Estimated by a model fitted to DFT

Calculations on TiSb<sub>2</sub>(101)/Ag(100) with ML-r²SCAN+rVV10 yield a work of separation of 1.6 J/m².

Calculations on Fd-3m Ti2C(110) on I41md TaAs(101) with ML-r²SCAN+rVV10 yield a work of separation of 4.05 J/m².

Calculations on Ba<sub>3</sub>SnO(110)/GdAlO<sub>3</sub>(100) with ML-r²SCAN+rVV10 (remark: this method failed a lab check: work of separation) yield a work of separation of 0.69 J/m².

Calculations on TaB<sub>2</sub>(0001)/NdScO<sub>3</sub>(100) with ML-r²SCAN+rVV10 (remark: this method failed a lab check: work of separation) yield a work of separation of 2.26 J/m².

With ML-r²SCAN+rVV10, we obtain for Ru<sub>5</sub>Si<sub>3</sub>(010)/CaNb<sub>2</sub>O<sub>6</sub>(100) (remark: this method failed a lab check: work of separation) a work of separation of 0.78 J/m².

With ML-r²SCAN+rVV10, we obtain for WSi<sub>2</sub>(001)/Ta<sub>2</sub>C(0001) a work of separation of 4.91 J/m².

Calculations on BaAg<sub>2</sub>(112)/Ar(110) with ML-r²SCAN+rVV10 (remark: this method failed a lab check: work of separation) yield a work of separation of 0.13 J/m².

Calculations on Fm-3m LuS(100) on P-3m1 Rb2PtC2(10-10) with ML-r²SCAN+rVV10 (remark: this method failed a lab check: work of separation) yield a work of separation of 0.22 J/m².

Calculations on Sn(110)/CuS(0001) with ML-r²SCAN+rVV10 yield a work of separation of 1.08 J/m².

With ML-r²SCAN+rVV10, we obtain for LiPd(10-10)/CaHI(001) (remark: this method failed a lab check: work of separation) a work of separation of 0.7 J/m².

With ML-r²SCAN+rVV10, we obtain for Co<sub>2</sub>AlSi<sub>2</sub>(11-20)/V<sub>3</sub>Sn(100) a work of separation of 3.49 J/m².

With ML-r²SCAN+rVV10, we obtain for TiW(110) [bcc (110)]/LuMg(110) a work of separation of 3.15 J/m².